* Cl3MoNa (P63/mmc): ML-r²SCAN+U+rVV10 and HSE06 static dielectric constant 6.8
* BNaO2 (R-3c): ML-r2SCAN static dielectric constant 5.85
* Fe2MoO4 (Fddd): ML-r2SCAN static dielectric constant 15.8
* Ca2O6Sr2Zr (R-3c): ML-r²SCAN+U and HSE06 static dielectric constant 19.8
* La2O5Sn (Pnma): ML-r2SCAN static dielectric constant 19.0
* AuGeSc (F-43m): ML-r2SCAN static dielectric constant 21.7
* MgO3Ti (R3c): ML-PBE0 static dielectric constant 22.4
* GaO6Tc2 (P42/m): ML-r²SCANh static dielectric constant 24.9